Machine-learning estimates for materials that may not exist (not calculations):

We ran ML-r2SCAN+rVV10 with HSE06 band edges on cubic TbHg(110)/orthorhombic rhodium(III) sulfide (010) (remark: this method failed a lab check; 4f levels left out) and found that its electron Schottky barrier is 0.42 eV.
When MnAg on amorphous SiO2 is calculated with ML-r2SCAN meta-GGA (remark: a learned potential made the glass), the work of separation with slabs frozen at the interface geometry is 0.17 J/m².